Neural-network predictions.

[ML-r2SCAN] orthorhombic Ta3GaN (space group Cmcm): shear modulus = 105 GPa
[an ML model of a learned potential] amorphous Ge0.38Te0.43Se0.19: density = 5.02 g/cm³
[ML-HSE06 with spin–orbit coupling] Ga0.875In0.125Sb–In0.8125Al0.1875As0.625Sb0.375 heterointerface (substrate: In0.375Al0.625As(001)) (remark: this method failed a lab check): electron barrier from the first layer into the second = -0.45 eV
[ML-DD-r2SCANH with spin-orbit coupling] Gd2GeBi2CO10 (space group P21/c): predicted band gap = 4.92 eV
[ML-r2SCAN+rVV10 with HSE06 band edges] monolayer PdS2 on NiSi2(111) (remark: this method failed a lab check): electron barrier = 0.69 eV
[ML-r2SCAN] tetragonal LaPtSi3 (space group I4mm): formation energy = -0.88 eV per atom
[ML-r2SCAN] tetragonal YNiPb3 (space group I4/mmm): plasma frequency = 4.10 eV
[ML-r2SCAN, quasi-harmonic to first order] cubic W24Mo7Si (space group Fm-3m): mean linear thermal expansion at 300 K by r2SCAN = 5.0 10⁻⁶/K